{"formula": "Ca4NCl5", "sg": "C2/m", "xc": "ML-HSE06", "estimated band gap [eV]": 3.90}
{"formula": "AgCd2InS4", "sg": "Pmn21", "xc": "ML-G0W0 with spin-orbit coupling", "estimated band gap [eV]": 2.02}
{"formula": "Si(SO₄)₂", "sg": "R-3, No. 148", "xc": "ML-r2SCAN+rVV10", "remark": "without LO-TO splitting", "highest zone-center phonon [cm-1]": 1349}
{"formula": "RuP₃O₉", "sg": "P-1, No. 2", "xc": "ML-r2SCAN and HSE06", "static dielectric constant": 4.68}